The following values are all machine-learning estimates of the named functional's results, rather than calculations or measurements. Some random noise has been added.

With exchange and correlation described by ML-predicted r2SCAN, the segregation energy (best interface site versus semiconductor bulk, negative values favour pile-up) for interstitial Co at the interface of TiIr on Si(110) (remark: an idealized interface) is about -2.32 eV.
With the ML-predicted r2SCAN functional, the bulk-to-interface transfer energy (dopant energy at the best interface site minus that in the semiconductor) for the Ta/Si(110) interface with Mg on a host lattice site (remark: an idealized interface) works out to -2.7 eV.
With the ML-predicted r2SCAN functional, the segregation energy per dopant atom for an interstitial C atom at the interface of Si(001) with an overlayer of Pt3Pb (remark: an idealized interface) works out to -1.81 eV.
What does ML-predicted r2SCAN give for the interface segregation energy (lowest-energy interface site minus semiconductor bulk site) of the Co interstitial at the interface of SiGe3(001) with an overlayer of amorphous Tm0.7Al0.3O0.91N0.39 (remark: an idealized interface; a learned potential made the glass)? -1.6 eV.
For Ti3Cu4 on SiGe(001) with P at a site normally held by Si at the interface (remark: an idealized interface), we find the ML-predicted r2SCAN segregation energy per dopant atom to be about -1.7 eV.
Evaluating the best-site segregation energy (interface minus semiconductor interior) for the Nb interstitial at the boundary between Si(110) and a film of TiAl2 (remark: an idealized interface) with ML-predicted r2SCAN gives -1.78 eV.
Evaluating the solute segregation energy (energy with the dopant at its preferred interface site less that with it in the semiconductor) for the Tm/SiGe(110) heterointerface hosting Mo at an interstitial site (remark: an idealized interface) with ML-predicted r2SCAN gives about -2.2 eV.
For reference, the ML-predicted r2SCAN minimum segregation energy (interface minus semiconductor interior, at the most favourable site) for the AuAl2/Si(001) interface with an interstitial Ru atom (remark: an idealized interface) is -2.9 eV.
According to ML-predicted r2SCAN, the energy of segregation (dopant at the optimal interface site minus dopant in the semiconductor) for an interface between PdGa5 (relaxed from COD 1522867) and Si(110) containing Al at an interstitial site (remark: an idealized interface) equals about -2.5 eV.
The ML-predicted r2SCAN result for the segregation energy (energy change on moving the dopant from inside the semiconductor to its most stable interface site) of TiIr (relaxed from COD 1523519) on Si(001) with an interstitial Cr atom at the interface (remark: an idealized interface) is -2.4 eV.
The ML-predicted r2SCAN functional places the dopant segregation energy (best interface site relative to the semiconductor interior, negative if the interface is preferred) for the S_i defect at an interface site in the Pd2Ge/Si(111) stack (remark: an idealized interface) at -0.8 eV.
For the dopant segregation energy (positive if the dopant prefers the semiconductor interior to every interface site) for the Bi-on-Si substitution at the interface of HfIr3 on Si(001) (remark: an idealized interface), the ML-predicted r2SCAN value is -1.4 eV.
Note that the ML-predicted r2SCAN interface segregation energy (referenced to the dopant inside the semiconductor, negative if the best interface site attracts it) for interstitial C sitting between the V3Si film and the Ge(110) surface (remark: an idealized interface) is -2.9 eV.
The ML-predicted r2SCAN value of the solute segregation energy (energy with the dopant at its preferred interface site less that with it in the semiconductor) for Mg at a site normally held by Ge at the plane of contact between Au2Ga and Ge(001) (remark: an idealized interface) is -1.7 eV.
Using ML-predicted r2SCAN, we find that the interfacial segregation energy (energy at the preferred interface site, taking the semiconductor interior as zero) for an interface between RhSi and SiGe(110) containing vanadium at an interstitial site (remark: an idealized interface) is -2.4 eV.
ML-predicted r2SCAN predicts the segregation energy (minimum dopant energy over interface sites minus its energy within the semiconductor) for B on the Si sublattice sitting between the Ti2Pd3 film and the Si(001) surface (remark: an idealized interface) to be about -0.9 eV.
The segregation energy (best interface site versus semiconductor bulk, negative values favour pile-up) that ML-predicted r2SCAN assigns to La2Ni3 on Si(001) with a single Co interstitial at the interface (remark: an idealized interface) is -2.07 eV.
